- amorphous SiO2/HfO2 with an oxide layer of 50% B and 50% Ho, at 10.9×10¹⁴ cations/cm²: ML-DFT-r2SCAN (remark: a learned potential made the glass; this method failed a lab check; the HfO2 is largely crystalline) threshold voltage shift ΔV_th -0.24 V
- amorphous SiO2–HfO2 dielectric stack whose Li–Sn–O interlayer contains 3.6×10¹⁴ cations per square centimetre (50% Li and 50% Sn): ML-DFT-r2SCAN (remark: a learned potential made the glass; this method failed a lab check; the HfO2 is largely crystalline) threshold voltage shift ΔV_th -0.47 V
- amorphous SiO2/HfO2 with an oxide layer of 75% Sm and 25% Sr: ML-DFT-r2SCAN (remark: a learned potential made the glass; this method failed a lab check; the HfO2 is largely crystalline) threshold voltage shift ΔV_th -0.71 V
- a-SiO2/a-HfO2 (oxide layer: 50% Cs + 50% Sc): ML-DFT-r2SCAN (remark: a learned potential made the glass; this method failed a lab check; the HfO2 is largely crystalline) threshold voltage shift ΔV_th -1.09 V
- a-SiO2/a-HfO2 (oxide layer: 50% Bi + 50% Rb): ML-DFT-r2SCAN (remark: a learned potential made the glass; this method failed a lab check; the HfO2 is largely crystalline) threshold voltage shift ΔV_th -1.47 V
- a-SiO2/a-HfO2 (oxide layer: 75% Ca + 25% B): ML-DFT-r2SCAN (remark: a learned potential made the glass; this method failed a lab check; the HfO2 is largely crystalline) threshold voltage shift ΔV_th -0.72 V
- a-SiO2/a-HfO2 (oxide layer: 75% V + 25% Ti): ML-DFT-r2SCAN (remark: a learned potential made the glass; this method failed a lab check; the HfO2 is largely crystalline) threshold voltage shift ΔV_th -0.22 V
- a-SiO2/a-HfO2 (oxide layer: 75% Pa + 25% Na): ML-DFT-r2SCAN (remark: a learned potential made the glass; this method failed a lab check; the HfO2 is largely crystalline) threshold voltage shift ΔV_th -0.54 V
- amorphous SiO2/HfO2 with an oxide layer of 75% Ti and 25% In: ML-DFT-r2SCAN (remark: a learned potential made the glass; this method failed a lab check; the HfO2 is largely crystalline) threshold voltage shift ΔV_th -0.09 V
- a-SiO2/a-HfO2 (oxide layer: 75% Gd + 25% Eu): ML-DFT-r2SCAN (remark: a learned potential made the glass; this method failed a lab check; the HfO2 is largely crystalline) threshold voltage shift ΔV_th -0.45 V
- amorphous SiO2–HfO2 dielectric stack whose Dy–Zr–O interlayer contains 3.6×10¹⁴ cations per square centimetre (50% Dy and 50% Zr): ML-DFT-r2SCAN (remark: a learned potential made the glass; this method failed a lab check; the HfO2 is largely crystalline) threshold voltage shift ΔV_th -0.23 V
- a-SiO2/a-HfO2 (oxide layer: 50% La + 50% Li): ML-DFT-r2SCAN (remark: a learned potential made the glass; this method failed a lab check; the HfO2 is largely crystalline) threshold voltage shift ΔV_th -0.79 V
- a-SiO2/a-HfO2 (oxide layer: 75% P + 25% C): ML-DFT-r2SCAN (remark: a learned potential made the glass; this method failed a lab check; the HfO2 is largely crystalline) threshold voltage shift ΔV_th -0.56 V
- a-SiO2/a-HfO2 (oxide layer: 75% Sr + 25% Tm): ML-DFT-r2SCAN (remark: a learned potential made the glass; this method failed a lab check; the HfO2 is largely crystalline) threshold voltage shift ΔV_th -0.97 V
- amorphous SiO2/HfO2 with an oxide layer of 75% Mo and 25% Be: ML-DFT-r2SCAN (remark: a learned potential made the glass; this method failed a lab check; the HfO2 is largely crystalline) threshold voltage shift ΔV_th -0.12 V
- amorphous SiO2/HfO2 with an oxide layer of 50% Na and 50% La: ML-DFT-r2SCAN (remark: a learned potential made the glass; this method failed a lab check; the HfO2 is largely crystalline) threshold voltage shift ΔV_th -1.19 V